# Output of a DFT surrogate for materials that may not exist (not calculations)

ML-r²SCAN+rVV10 with HSE06 band edges run on MgCd2BeTe4 (I-4), N on Te's site (remark: further charges may be stable) finished: charge-state transition level (0/1−) referenced to the VBM = 0.1 eV
ML-r²SCAN+rVV10 run on Fm-3m CdO(100) on a P42/mnm NiF2(110) substrate (remark: this method failed a lab check) finished: ideal work of separation = 0.9 J/m²
ML-r²SCAN with HSE06 band edges run on Au3Zn on 3C-SiC(001) (remark: this method failed a lab check) finished: Schottky barrier to the conduction band = 0.4 eV
ML-r2SCAN run on Zn5Rh4Mn (100) surface (Amm2, orthorhombic) finished: E_ads(N) from r2SCAN = 0.1 eV
ML-r²SCAN+U+rVV10 run on ZnTlI3 (Pnma, orthorhombic) finished: hole effective mass = 1.2 m₀
ML-r²SCAN+rVV10 with HSE06 band edges run on K3Sb (Fm-3m), Sr on K's site (remark: further charges may be stable) finished: charge-state transition level (1+/0) referenced to the VBM = 1.5 eV
ML-HSE06 + spin-orbit coupling run on AlSb/Hg0.625Mg0.375Se0.75Te0.25 on InSb(001) (remark: this method failed a lab check) finished: E_v(AlSb) - E_v(Hg0.625Mg0.375Se0.75Te0.25) = 0.5 eV
ML-r2SCAN run on BiIr2Mg8 (Cm, monoclinic) finished: elastic shear modulus = 25 GPa
ML-r2SCAN run on Ag2LiAsS4 (I-42m, tetragonal) finished: bulk modulus B = 48 GPa
ML-r2SCAN run on ScLiSi2O6 clinopyroxene (C2/c, monoclinic) finished: clamped-ion dielectric permittivity ε(∞) = 3.0
ML-r2SCAN run on NiPd on amorphous HfO2 with 4.5 O/nm² between them (remark: a learned potential made the glass) finished: unrelaxed work of separation = 2.3 J/m²
ML-r2SCAN run on W8Cr (Amm2, orthorhombic) finished: elastic shear modulus = 157 GPa
ML-r²SCAN+rVV10 run on C15H13N3O2S (P-1, triclinic) finished: hole effective mass = 9 m₀
ML-r²SCAN+U+rVV10 run on Mg12Ni18Pd5O40 (P21/m) finished: bulk modulus B = 185 GPa
ML-r2SCAN run on LiBaCa2 (P4/nmm), (103) surface finished: electron work function = 2.7 eV
ML-r2SCAN run on PtRh2Co8 (P3m1, trigonal) finished: intrinsic resistivity at 300 K = 9 μΩ·cm
ML-r2SCAN run on ZnCaSrAsP (Cmc21, orthorhombic) finished: clamped-ion dielectric permittivity ε(∞) = 9
ML-r2SCAN run on Ir5V (201) surface (P2/m, monoclinic) finished: electron work function = 5.3 eV
ML-r2SCAN run on TiLa3O4Cl5 (Pnma, orthorhombic) finished: hole effective mass = 3.1 m₀
ML-r2SCAN run on CoRe3Lu2 (10-17) surface (R-3m, rhombohedral) finished: surface energy per unit area = 2.4 J/m²
ML-r2SCAN run on bcc Nb, isolated Au solute atom finished: heat of solution ΔH_sol from the pure element = -0.7 eV
ML-r²SCAN with HSE06 band edges run on ZrIr3 on Ga2AsP(001) (remark: this method failed a lab check) finished: Schottky barrier to the conduction band = 0.9 eV
ML-r2SCAN run on Ag6AuGe2 (C2/c), Ag and Ge on each other's sites, charge: 0 finished: E_f (close antisite pair) = 0.0 eV
ML-HSE06 run on SnHf2SrK2F14 (Pmna, orthorhombic) finished: predicted electronic band gap = 5.8 eV
ML-r2SCAN run on amorphous Si67Al23Zr10 oxynitride with 23% N (remark: a learned potential made the glass) finished: dielectric constant κ (static) = 7.0
ML-r²SCAN+rVV10 run on Pnma SrCO3(100) on a Pnna GeAsSe(001) substrate (remark: this method failed a lab check) finished: ideal work of separation = 0.3 J/m²
ML-r2SCAN run on CuGa7Cd7ZnCa7 (001) surface (I4mm, tetragonal) finished: electron work function = 3.2 eV
ML-HSE06 run on Ti2RhNa5Se8 (P-1, triclinic) finished: predicted electronic band gap = 1.5 eV
ML-HSE06 + spin-orbit coupling run on interface of Hg0.5Zn0.0625Cd0.4375Se0.4375Te0.5625 with GaAs0.875Sb0.125 grown on InAs0.5625Sb0.4375(001) (remark: this method failed a lab check) finished: E_v(Hg0.5Zn0.0625Cd0.4375Se0.4375Te0.5625) - E_v(GaAs0.875Sb0.125) = -0.5 eV
ML-r2SCAN run on RhNaSi (P4/nmm, tetragonal) finished: elastic shear modulus = 34 GPa
ML-r²SCAN+rVV10 run on InNdSb2 (I-42d, tetragonal) finished: bulk modulus B = 55 GPa
ML-r²SCAN+rVV10 with HSE06 band edges run on In2Ag2SeS3 (C2, monoclinic), silver-on-indium antisite, growth conditions giving the lowest defect formation energy (remark: further charges may be stable) finished: defect formation enthalpy with the Fermi energy at midgap = 1.3 eV